Neural-network predictions (not first-principles results):

Calculations on Ga₂Cr₂Sb₅ (R3̄m, rhombohedral) with ML-r2SCAN+rVV10 yield a magnetic polarization J of 0.001 T.